Machine-learning estimates, not calculations

We ran ML-predicted r²SCAN+rVV10 on P63/mmc Ho(0001) on R-3m RbLuS2(10-14) (remark: this method failed a lab check: work of separation) and found that its separation work is 1.09 J m-2.
When a tetragonal FePt(101)/rhombohedral ZnPdF6(0001) junction is calculated with ML-predicted r²SCAN+rVV10 (remark: this method failed a lab check: work of separation), the separation work is 2.28 J m-2.
When a hexagonal WN(0001)/zinc-blende AlSb(111)B junction is calculated with ML-predicted r²SCAN+rVV10 (remark: this method failed a lab check: work of separation), the separation work is 3.36 J m-2.
When a hexagonal MoC(10-11)/tetragonal BaMoO4(101) junction is calculated with ML-predicted r²SCAN+rVV10 (remark: this method failed a lab check: work of separation), the separation work is 1.11 J m-2.
When a cubic Ir(110)/rhombohedral Fe2O3(01-12) junction is calculated with ML-predicted r²SCAN+rVV10 (remark: this method failed a lab check: work of separation), the separation work is 2.25 J m-2.
We ran ML-predicted r²SCAN+rVV10 on an orthorhombic ZrPtGe(100)/monoclinic HfS3(001) junction (remark: this method failed a lab check: work of separation) and found that its separation work is 2.84 J m-2.
We ran ML-predicted r²SCAN+rVV10 on a fcc Al(111)/cubic Bi4Si3O12(100) junction (remark: this method failed a lab check: work of separation) and found that its separation work is 1.54 J m-2.
We ran ML-predicted r²SCAN+rVV10 on the N-terminated Ti3AlN(001)/Ca(001) interface (remark: this method has passed no lab check, and failed one on pairs that react) and found that its ideal work of separation (W_sep) is 1.41 J m-2.
We ran ML-predicted r²SCAN+rVV10 on C2/c BiVO4(010) on P2/c InTaO4(110) and found that its separation work is 0.91 J m-2.
When a cubic YMg(100)/cubic InP(100) junction is calculated with ML-predicted r²SCAN+rVV10 (remark: this method failed a lab check: work of separation), the separation work is 3.31 J m-2.
We ran ML-predicted r²SCAN+rVV10 on a cubic NdB6(111)/bcc Na(111) junction and found that its separation work is 0.97 J m-2.
When I-42m Ag2BaGeS4(110) on Immm Li2PdO2(001) is calculated with ML-predicted r²SCAN+rVV10, the separation work is 0.54 J m-2.